Surrogate-model predictions

Task: estimate the ML-estimated HSE06 result for Ca substituting for Ga with C substituting for Sb as its nearest neighbour in zinc-blende GaSb.
Answer: neutral complex dissociation energy 0.31 eV

Q: What does estimated HSE06 give for a nearest-neighbor pair of a H interstitial and Hf at a B site in hexagonal BN (remark: shallow levels aren't counted)?
A: The 0/-1 level below the conduction band minimum is 0.01 eV.

Q: What does ML-HSE06 give for a complex of Re replacing an Al atom and a Na_i interstitial in theta-Al2O3 (C2/m)?
A: The reaction energy gain for Re_Al(-1) + Na_i(+1) → Re_Al–Na_i(0) is 0.98 eV.

Q: What does ML-HSE06 give for an empty O lattice site and Ag substituting for Hf side by side in monoclinic HfO2?
A: The neutral complex dissociation energy is 7.17 eV.